Estimated by a model fitted to DFT

formula & space group & system & functional & result \\
\hline
silicon & - & vacancy-mediated Ta_Si (V_Si partner) [-1] & estimated HSE06 & activation energy for migration 2.32 eV \\
Si2N2O & Cmc21 & interstitial Ru with charge +3, orthorhombic & estimated r2SCAN & migration barrier 1.07 eV \\
BAs & - & H interstitial, q = +1, zinc-blende & ML-HSE06 & long-range migration barrier 0.66 eV \\
Al2O3 & - & Ag interstitial, q = +2, θ-phase & ML-predicted r2SCAN & activation energy for migration 0.37 eV \\
litharge-type SnO & - & Ti_int^+2 & ML-predicted r2SCAN & migration barrier 0.97 eV \\
polar orthorhombic HfO2 & - & vacancy-assisted P on O sites (with V_O) with charge -1 & ML-estimated r2SCAN & activation energy for migration 2.8 eV \\
zinc-blende ZnSe & - & F interstitial with charge +1 & ML-predicted HSE06 & migration barrier 1.41 eV \\
In2O3 & Ia-3 & molybdenum hopping via vacancies, bixbyite, on In's site, paired with a vacancy of In, charge -2 & ML-predicted r2SCAN & energy barrier for diffusion (excluding formation) 2.9 eV \\
wurtzite GaN & - & Ba interstitial in the +2 charge state & ML-predicted HSE06 & rate-limiting migration barrier 1.14 eV \\
zinc-blende CdTe & - & O_Te–V_Te pair in the 0 charge state & surrogate r2SCAN & migration barrier 1.68 eV \\
AlN & P63mc & arsenic migration by the interstitial mechanism, wurtzite, charge +3 & ML-r2SCAN & diffusion barrier 1.58 eV \\
LiTaO3 & - & interstitial As atoms in charge state +3, rhombohedral & ML-predicted r2SCAN & energy barrier for diffusion (excluding formation) 1.82 eV \\
ZnTe & F-43m & interstitial Ta atom with charge +4, zinc-blende & ML-estimated HSE06 & migration energy 1.66 eV \\
InP & F-43m & Cr interstitial in charge state +2, zinc-blende & estimated r2SCAN & migration barrier 0.97 eV \\
SiC & F-43m & As interstitial in the 0 charge state, 3C & ML-predicted r2SCAN & migration barrier 1.73 eV \\
NiSi & - & Ti_Si with a neighbouring V_Si, orthorhombic & ML-predicted r2SCAN & migration enthalpy 1.66 eV \\
zinc-blende ZnS & - & Ge_Zn–V_Zn complex in charge state 0 & ML-predicted r2SCAN & migration enthalpy 1.79 eV \\
cuprite Cu2O & - & Ag_i [+2] & ML-HSE06 & hopping barrier for long-range diffusion 0.45 eV \\
rock-salt TaC & - & Si(Ta) diffusing via V(Ta) & ML-r2SCAN & activation energy for migration 4.49 eV \\
GaSb & F-43m & diffusing I interstitials, q = +1, zinc-blende & ML-r2SCAN & migration barrier 1.13 eV \\
La2O3 & P-3m1 & interstitial nickel diffusion, hexagonal, charge +1 & surrogate r2SCAN & energy barrier for diffusion (excluding formation) 0.68 eV \\
ZrO2 & P42/nmc & Cl(i)(+3), tetragonal & ML-r2SCAN & migration barrier 1.55 eV \\
zinc-blende GaAs & - & +2 state of Cd atom at an interstitial site & ML-estimated r2SCAN & migration barrier 0.63 eV \\
TiO2 & I41/amd & vacancy-mediated Ca diffusion, anatase, on Ti's site, paired with a vacancy of Ti, charge -6 & ML-r2SCAN & migration barrier 2.16 eV \\
AlAs & F-43m & 0 state of Mo_i, zinc-blende & ML-predicted r2SCAN & migration barrier 1.52 eV \\
Y3Al5O12 & Ia-3d & Se migration by the vacancy mechanism, garnet, on O's site, paired with a vacancy of O, charge +2 & surrogate r2SCAN & migration barrier 2.14 eV \\
CaF2 & - & Sb_i, q = +1, fluorite-type & estimated HSE06 & diffusion barrier 1.15 eV \\
Ag & Fm-3m & Cr hopping via vacancies, fcc, on Ag's site, paired with a vacancy of Ag & estimated r2SCAN & hopping barrier for long-range diffusion 0.57 eV \\
rutile GeO2 & - & N atom at an interstitial site [+3] & ML-estimated HSE06 & diffusion barrier 1.21 eV \\
rock-salt MgO & - & interstitial C in the -2 charge state & ML-estimated HSE06 & hopping barrier for long-range diffusion 1.99 eV \\
Ga2O3 & C2/m & Ta migration by the vacancy mechanism, β-phase, on Ga's site, paired with a vacancy of Ga, charge -2 & estimated r2SCAN & energy barrier for diffusion (excluding formation) 2.42 eV \\
HfSiO4 & - & interstitial Fe atoms [+2], zircon-type & ML-estimated r2SCAN & energy barrier for diffusion (excluding formation) 0.59 eV \\